Surrogate-model predictions

At the ML-predicted HSE06 level, the S_O-Y_Hf complex in HfO2 (Pca21) shows a binding energy with pair and constituents neutral of 1.29 eV. At the ML-HSE06 level, one B atom in place of a host Si atom paired with Mg on the C sublattice at nearest-neighbour distance in 4H-SiC (P63mc) (remark: shallow levels aren't counted) shows a -2/-3 thermodynamic level (from VBM) of 3.07 eV. At the ML-r2SCAN level, interstitial Ti in the 0 charge state in monoclinic ZrO2 shows a long-range migration barrier of 2.62 eV.